AgZn3F12 in R3c by ML-r2SCAN → electron effective mass 5.7 m_e
yttrium palladium indium silicide Y3Pd3InSi2 in Amm2 by ML-r2SCAN → plasma frequency 3.52 eV